Learned estimates of DFT results for possibly hypothetical materials (not first-principles results)

[ML-RPBE] Ti3Ir4Ga2(11-20) surface (P-3m1, No. 164): Ead of N using RPBE = -1.20 eV
[an ML model of the study of adsorption in HSE06+D4 (starting from r2SCAN's structures)] RbCuTe(11-24) surface (P63/mmc, No. 194): CO adsorption energy (HSE06+D4) = -0.78 eV
[ML-RPBE] TiPt (Pmma), (001) surface: Ead of Cl using RPBE = -1.64 eV
[ML-RPBE] LuPdPb(110) surface (F-43m, No. 216): Ead of C using RPBE = 3.18 eV
[ML-RPBE] La3Ti(10-12) surface (P63/mmc, No. 194): Ead of Cl using RPBE = -2.76 eV
[ML-BEEF-vdW, on RPBE's structures] Mn3Pd3Ru(10-11) surface (R-3m, No. 166): ΔE_CO* (BEEF-vdW) = -1.72 eV
[an ML model of the study of adsorption in HSE06+D4 (starting from r2SCAN's structures)] Zr6MoRh(001) surface (I4/mmm, No. 139): HSE06+D4 adsorption energy of oxygen = -3.25 eV
[an ML model of the study of adsorption in HSE06+D4 (starting from r2SCAN's structures)] RbGaTe2(110) surface (I-42d, No. 122): HSE06+D4 adsorption energy of fluorine = -0.03 eV
[ML-RPBE] AuAl18CuIn41(010) surface (P1, No. 1): Ead of H using RPBE = 0.20 eV
[an ML model of the study of adsorption in HSE06+D4 (starting from r2SCAN's structures)] HfMnN (P4/nmm), (001) surface: HSE06+D4 adsorption energy of oxygen = -0.25 eV
[ML-RPBE] LiPt2Cr(111) surface (P4/mmm, No. 123): RPBE Ead(CO) = -1.45 eV
[an ML model of the study of adsorption in HSE06 (starting from r2SCAN's structures)] Na2MgNi5O9(101) surface (P2, No. 3): Ead of S using HSE06 = 0.00 eV
[ML-RPBE] PdAuAl(21-30) surface (P-62m, No. 189): RPBE Ead(CO) = -0.64 eV
[ML-RPBE] Tb10Se19(111) surface (P42/n, No. 86): Ead of H using RPBE = 0.08 eV
[an ML model of the study of adsorption in HSE06+D4 (starting from r2SCAN's structures)] Cr5Te4 (I4/m), (101) surface: OH adsorption energy (HSE06+D4) = -0.32 eV
[ML-RPBE] CdCoPd3(110) surface (Pmc21, No. 26): Ead of H using RPBE = -0.29 eV
[ML-RPBE] Tl3V4Zn9Re2(110) surface (Immm, No. 71): Ead of Cl using RPBE = -1.26 eV
[ML-r2SCAN meta-GGA] La3In(100) surface (Pm-3m, No. 221): ΔE_H* (r2SCAN) = -0.90 eV
[ML-RPBE] CaIr4Al2(211) surface (P42/mnm, No. 136): Ead of H using RPBE = -0.66 eV
[an ML model of the study of adsorption in HSE06 (starting from r2SCAN's structures)] NiRh2B2(110) surface (I4/mmm, No. 139): E_ads of OH (HSE06) = -0.53 eV
[ML-RPBE] Mn3Au(0001) surface (P63/mmc, No. 194): Ead of O using RPBE = -1.11 eV
[ML-RPBE] Ni3Sn(111) surface (Pm-3m, No. 221): Ead of N using RPBE = 0.18 eV
[ML-RPBE] ZrY5N4(100) surface (C2/m, No. 12): Ead of O using RPBE = -3.49 eV
[ML-RPBE] V2MoS6 (P63/mmc), (10-12) surface: Ead of H using RPBE = -0.47 eV
[ML-RPBE] CdCr2Se4 (I-4), (100) surface: Ead of Cl using RPBE = -0.45 eV
[ML-r2SCAN meta-GGA] AlCu4Ge(100) surface (Cmc21, No. 36): ΔE_Cl* (r2SCAN) = -1.32 eV
[an ML model of the study of adsorption in HSE06 (starting from r2SCAN+rVV10's structures)] La8Al3Ge9(010) surface (C2/m, No. 12): E_ads of CO (HSE06) = -1.20 eV
[ML-RPBE] MnRh2O4(11-2) surface (P2/m, No. 10): Ead of Cl using RPBE = -0.85 eV
[an ML model of the study of adsorption in HSE06+D4 (starting from r2SCAN's structures)] Cu3Si (tricopper silicide) (Pm-3m, No. 221), (211) face: HSE06+D4 adsorption energy of hydrogen = -0.43 eV
[an ML model of the study of adsorption in HSE06+D4 (starting from r2SCAN+rVV10's structures)] Y2Sc2N3(31-1) surface (C2/m, No. 12): CO adsorption energy (HSE06+D4) = -2.98 eV
[ML-RPBE] Sc4ZrZn5(100) surface (P4/mmm, No. 123): Ead of O using RPBE = -2.98 eV
[an ML model of the study of adsorption in HSE06 (starting from r2SCAN's structures)] SmAu2In9(110) surface (I41/amd, No. 141): Ead of S using HSE06 = -1.23 eV